Machine-learning estimates, not calculations

cubic LaPt2(100)/cubic GaAs(100)
functional: estimated r²SCAN+rVV10
remark: this method failed a lab check: work of separation
work of separation: 2.7 J m⁻²

VSi2(0001) with a Bi(0001) overlayer
functional: estimated r²SCAN+rVV10
remark: this method has passed no lab check, and failed one on pairs that react
work of separation: 1 J m⁻²

tetragonal TiAlN2(001) [rock salt (100)]/cubic ZnRh2O4(100)
functional: estimated r²SCAN+rVV10
remark: this method failed a lab check: work of separation
work of separation: 3.9 J m⁻²

orthorhombic NiGe(001)/cubic Rb2PtCl6(100)
functional: estimated r²SCAN+rVV10
remark: this method failed a lab check: work of separation
work of separation: 0.3 J m⁻²

CaO(110) with a Co(0001) overlayer
functional: estimated r²SCAN+rVV10
remark: this method failed a lab check: a work of adhesion's change between two substrates
work of separation: 1.6 J m⁻²

P4/nmm NdSF(001) on P-43m Cu3VSe4(100)
functional: estimated r²SCAN+rVV10
work of separation: 0.8 J m⁻²

Pm-3m MgPd(110) on Fm-3m Ir(110)
functional: estimated r²SCAN+rVV10
work of separation: 3.8 J m⁻²

tetragonal ZrAl3(001)/hexagonal WS2(0001)
functional: estimated r²SCAN+rVV10
remark: this method failed a lab check: work of separation
work of separation: 0.6 J m⁻²